| Crystal | Functional | Remark | Separation work [J m⁻²] |
|---|---|---|---|
| Pd(100)/TlInS2(0001) interface | ML-r2SCAN+rVV10 | this method failed a lab check | 1.37 |
| NbPd3(001)/TaB2(10-11) interface | ML-r2SCAN+rVV10 | this method failed a lab check | 4.00 |
| I4/mmm SrO2(001) on Cmcm ScGe2(010), fit 3 | ML-r2SCAN+rVV10 | this method failed a lab check | 4.52 |
| NiSi(001)/BaMg2Sb2(0001) interface | ML-r2SCAN+rVV10 | this method failed a lab check | 1.41 |
| TiC(100)/Tl(10-11) interface | ML-r2SCAN+rVV10 | this method failed a lab check | 1.21 |
| TiW(100) [bcc (100)]/Er(10-10) interface | ML-r2SCAN+rVV10 | this method failed a lab check | 2.97 |
| Pt(111)/bcc W(100) interface | ML-r2SCAN+rVV10 | this method failed a lab check | 5.76 |
| C2/m TaSb2(001) on Fd-3m Ge(110), fit 2 | ML-r2SCAN+rVV10 | this method failed a lab check | 2.37 |
| Pm-3m Fe4N(110) on R-3 CaMgC2O6(10-14) | ML-r2SCAN+rVV10 | this method failed a lab check | 0.98 |
| Ag3Sn(100)/AgInS2(110) interface | ML-r2SCAN+rVV10 | this method failed a lab check | 0.87 |
| ThGe(100)/Ru(10-10) interface | ML-r2SCAN+rVV10 | this method failed a lab check | 3.84 |
| ScB2(10-11)/MoC(10-10) interface, lattice match 2 | ML-r2SCAN+rVV10 | this method failed a lab check | 4.11 |
| R-3m CdCN2(01-12) on P3221 SiO2(01-11) | ML-r2SCAN+rVV10 | this method failed a lab check | 1.39 |
| TaB(111)/HgCdTe2(100) [zincblende (110)] interface, lattice match 2 | ML-r2SCAN+rVV10 | this method failed a lab check | 1.54 |
| Im-3m Fe(100) on F-43m SiC(110) | ML-r2SCAN+rVV10 | this method failed a lab check | 3.41 |
| TiN(100)/TaAs(001) interface, lattice match 3 | ML-r2SCAN+rVV10 | this method failed a lab check | 3.03 |